# Values estimated by a neural network for possibly hypothetical materials

Ag with H in solid solution (500 K)
functional: ML-r2SCAN
Gibbs free energy of grain boundary segregation: 0.00 eV

In0.125Ga0.875N/Mg0.1875Zn0.8125O on AlN(0001)
functional: ML-HSE06 + SOC
remark: this method failed a lab check
conduction band step from In0.125Ga0.875N to Mg0.1875Zn0.8125O: 0.25 eV

NbSi2 on α-Ga2O3(0001)
functional: ML-r²SCAN with HSE06 band edges
remark: this method failed a lab check
Schottky barrier to the conduction band: 0.65 eV

CuZn(110) in contact with Ti-terminated Ti2AlN(0001) (211 MAX structure)
functional: ML-r²SCAN+rVV10
remark: this method failed a lab check
work of separation (WoS): 4.19 J m⁻²

monoclinic KNa2CuAg2As2 (space group C2/m, No. 12), pair of As_Cu and Cu_As antisite defects, charge: 0
functional: ML-r2SCAN
E_f (close antisite pair): 1.80 eV

CsTa2O5F (space group I-4m2)
functional: ML-r2SCAN
CBM effective mass: 0.99 m0

hexagonal Ge3MoN3 (space group P-6m2, No. 187), pair of Mo_Ge and Ge_Mo antisite defects, charge: 0
functional: ML-r2SCAN
E_f (close antisite pair): 3.57 eV

Ga(010) in contact with Ti-terminated Ti5Si3(0001) (Mn5Si3 structure)
functional: ML-r²SCAN+rVV10
remark: this method failed a lab check
work of separation (WoS): 2.73 J m⁻²

Ni73C19B8 metallic glass
functional: ML-r2SCAN
remark: a learned potential made the glass
mass density: 8.11 g/cc

CaFe10Bi3O20 (space group C2)
functional: ML-r²SCAN+U
incompressibility: 122 GPa

amorphous In72Si11La9Hf8 oxide
functional: ML-r²SCAN with HSE06's shift
remark: a learned potential made the glass; this method failed a lab check
estimated optical band gap (Tauc): 2.91 eV

MoAl5/In2AsP(001) interface
functional: ML-r2SCAN
γ_int: 0.92 J m⁻²